Approximate values from a learned model (not calculations):

Compound	Theory	Remark	Estimated Tauc gap [eV]
amorphous In–Ge–Te (28 at.% In, 26 at.% Ge and 46 at.% Te)	ML-r²SCAN with HSE06's shift	a learned potential made the glass; this method failed a lab check	0.36
amorphous Hf-Al-O-N (cation ratio Hf:Al = 57:43, N/(N+O) = 0.27)	ML-r²SCAN with HSE06's shift	a learned potential made the glass; this method failed a lab check	4.02
amorphous Mg–Se (16 at.% Mg and 84 at.% Se)	ML-r²SCAN with HSE06's shift	a learned potential made the glass; this method failed a lab check	1.59
amorphous Si56La36Sr8 oxide	ML-r²SCAN with HSE06's shift	a learned potential made the glass; this method failed a lab check	6.40
amorphous As56Nb44 oxide	ML-r²SCAN with HSE06's shift	a learned potential made the glass; this method failed a lab check	4.20
amorphous Ga0.39Ti0.22Y0.21Al0.18Ox	ML-r²SCAN with HSE06's shift	a learned potential made the glass; this method failed a lab check	4.48
amorphous Si-B-O-N (cation ratio Si:B = 75:25, N/(N+O) = 0.07)	ML-r²SCAN with HSE06's shift	a learned potential made the glass; this method failed a lab check	6.85
amorphous Si-B-Y-O-N (cation ratio Si:B:Y = 76:16:8, N/(N+O) = 0.45)	ML-r²SCAN with HSE06's shift	a learned potential made the glass; this method failed a lab check	4.92
amorphous Si0.56La0.44Ox	ML-r²SCAN with HSE06's shift	a learned potential made the glass; this method failed a lab check	6.37
amorphous Te0.65Bi0.29Nb0.06Ox	ML-r²SCAN with HSE06's shift	a learned potential made the glass; this method failed a lab check	3.57
amorphous Ba–Ge–P–S (29 at.% Ba, 6 at.% Ge, 20 at.% P and 45 at.% S)	ML-r²SCAN with HSE06's shift	a learned potential made the glass; this method failed a lab check	2.58
amorphous Si39Al34Ca19B8 oxide	ML-r²SCAN with HSE06's shift	a learned potential made the glass; this method failed a lab check	6.53